All results below come from a machine-learned surrogate that estimates what the named method would give; none is a calculation or measurement. Some random noise has been added.

The pair binding energy (> 0 is attractive) for neutral defects for interstitial H next to interstitial Nb in zinc-blende SiGe (F-43m, an ordered alloy), according to estimated HSE06, is 1.7 eV.
Estimated HSE06 | a cluster of three Be substituted next to a vacancy in diamond cubic elemental silicon (#227) | overall cluster binding energy (all species neutral, positive when more stable than the fully separated parts) | about 4.26 eV
In estimated HSE06, the overall binding energy associated with a vacancy decorated with three Ge and one Se on adjacent substitutional sites in Si (remark: all defects neutral) is 4.1 eV.
Result for the Cl$_\text{i}$-Cr$_\text{Ge}$ complex in α-Ge, estimated HSE06 level, complex binding energy (energy released on pairing) for neutral pair from neutral constituents: about 1.2 eV.
For reference, the estimated HSE06 sequential binding energy (energy with which the preformed neutral cluster holds one further neutral interstitial) for diamond-cubic Ge (Fd-3m) containing a single vanadium interstitial attached to a vacant site bordered by one N in substitutional positions is 4.3 eV.
Turning to the Nb_Si–Sb_Si complex in Si, the estimated HSE06 Eb for neutral pair from neutral constituents (positive means attraction) amounts to about 0.89 eV.
For the pairing energy for neutral defects (isolated defects minus complex) of a nearest-neighbor Zr_Ge–Cu_Ge pair in Ge, estimated HSE06 yields 1.2 eV.
For reference, the estimated HSE06 total cluster binding energy for a vacant site bordered by one Si and one Bi in substitutional positions in diamond-cubic germanium (remark: all defects neutral) is 2.1 eV.
At the estimated HSE06 level, the total vacancy-dopant binding energy for a vacancy whose nearest neighbours include two Al in Si (remark: all defects neutral) is about 2.5 eV.
Estimated HSE06 puts the total association energy (energy released when the vacancy and all dopants come together, all species neutral) for the BSn2V cluster in α-germanium at 1.17 eV.
